Estimates, from a fitted model

Columns: ML-estimated band gap [eV]; ML-estimated Debye temperature [kelvin]
Cu0.59Ga0.575Ge0.42S1.84Se0.16: 2.29, 325
K2CuV0.3P1.7O7: 2.56, 348
Cs2TeF6: 5.15, 153
Zr2NiAs2S10 (P21/c): 1.44, 269
I6Rb2Zr: 2.17, 111
Cd0.992Co0.008Te: 1.52, 159
Sr3Dy2P4S16 (Pbcn): 3.16, 262
Rb2SeCl5.92O0.08: 2.57, 167
Al2Ag2Bi2S3I7.97Br0.03 (P-62c): 1.63, 127
Ba3Ta5PO14: 2.05, 402
K2HgNbTe4 (I-42m): 1.28, 122
VH2I3O11: 2.61, 263
Sr3B1.07As0.93O2.76: 2.57, 333
O7Ru2Tm2: 0.70, 457
K3Bi2Cl9: 3.07, 167
Cs4CaPd2Br14: 1.57, 118